{"formula": "orthorhombic Mo1 Ni4 Ru1", "sg": "Amm2", "xc": "ML-r2SCAN", "unscreened plasma energy of free electrons [eV]": 3.58}
{"formula": "orthorhombic Ca3 In1 P3", "sg": "Cmce", "xc": "ML-r2SCAN", "isochoric specific heat at 298 K [J/(g K)]": 0.491}
{"formula": "RbH2AsO2", "sg": "C2/c", "xc": "ML-r2SCAN", "density [g/cm³]": 3.17}
{"formula": "tetragonal Bi5 Cu1 Se8", "sg": "P-42m", "case": "calculated at 300 K", "xc": "ML-r2SCAN", "median lifetime (heat carriers) [ps]": 12.6}
{"formula": "tetragonal Al5 Cu1 S1 Se2 Te8", "sg": "P-42m", "xc": "ML-r²SCAN shifted to the HSE06 gap", "refractive index at 589 nm (across c)": 3.28}
{"formula": "Zr7Sb8", "sg": "P-1", "xc": "ML-r2SCAN", "elastic constant (C44) [GPa]": 59.6}
{"formula": "tetragonal Al1 Au5 Mg1", "sg": "P4/mmm", "xc": "ML-r2SCAN", "reflectance (650 nm) [%]": 83.9}
{"formula": "tetragonal Ca1 Li2 O7 Ta2", "sg": "I4/mmm", "xc": "ML-r²SCAN + SOC", "conduction spin splitting [meV]": 0.0}
{"formula": "Rb2LiPO4", "sg": "Cmc21", "case": "at 300 K", "xc": "ML-r2SCAN", "median free path (heat carriers) [nm]": 8.5}
{"formula": "orthorhombic Bi2 Cu1 K1 Se4(110) surface", "sg": "Cmc2_1", "case": "from the bulk band edges", "xc": "ML-r2SCAN", "electron affinity [eV]": 3.85}
{"formula": "MnIr5Fe2", "sg": "P-6m2", "xc": "ML-r2SCAN", "resistivity times mean free path along best axis [×10⁻¹⁶ Ω m²]": 10.8}
{"formula": "monoclinic C5H5N3O4", "sg": "P2_1/c", "xc": "ML-r²SCAN and HSE06", "birefringence": 0.315}
{"formula": "monoclinic Ga1 Nb1 O4", "sg": "C2/m", "case": "substitutional N impurity at the O site (N_O), optimal growth conditions for forming the defect", "xc": "ML-r²SCAN with HSE06 band edges", "remark": "further charges may be stable", "formation energy with Fermi level at valence band top (charge 0) [eV]": 2.78}
{"formula": "monoclinic Cu2 O3 U1", "sg": "C2/m", "xc": "ML-r2SCAN", "vibrational free energy (200 K) [meV/atom]": 30.4}
{"formula": "triclinic ordered Zn2.5Cd2.5CuI6Cl6", "sg": "P-1", "xc": "ML-r²SCAN+rVV10", "cohesive energy [eV/atom]": 2.47}
{"formula": "triclinic Fe1 O6 Sc2 Ti1", "sg": "P1", "xc": "ML-r²SCAN+U shifted to the HSE06 gap", "refractive index at long wavelengths": 2.18}
{"formula": "rhombohedral Be2 Ce1 H8 K1", "sg": "R-3m", "xc": "ML-r2SCAN", "hole density of states mass [m_e]": 20.0}
{"formula": "tetragonal Lu2 Sc1 Sn2", "sg": "P4/mbm", "xc": "ML-r2SCAN", "resistivity times mean free path along best axis [×10⁻¹⁶ Ω m²]": 21.8}
{"formula": "orthorhombic C1 Ga4 O4", "sg": "Cmc2_1", "xc": "ML-r2SCAN", "largest longitudinal g [mV m/N]": 44}
{"formula": "orthorhombic Cu8 Rh3 Tb3", "sg": "Immm", "xc": "ML-r2SCAN", "transverse sound speed [km/s]": 2.11}
{"formula": "tetragonal Ag3 Ni1 Sc4", "sg": "P4/mmm", "xc": "ML-r2SCAN", "highest plasma frequency [eV]": 5.40}
{"formula": "tetragonal In1 Pt3 Sn2", "sg": "I4/mmm", "xc": "ML-r²SCAN+rVV10", "lowest plasmon [eV]": 13.2}
{"formula": "monoclinic O10 Sn2 Sr2 Tl2 W1", "sg": "C2", "xc": "ML-r2SCAN", "strongest infrared line's intensity [km/mol]": 1965}
{"formula": "Ta2GaC(0001)/GeSe(100)", "xc": "ML-r²SCAN+rVV10 with HSE06 band edges", "remark": "this method failed a lab check", "hole barrier [eV]": 1.07}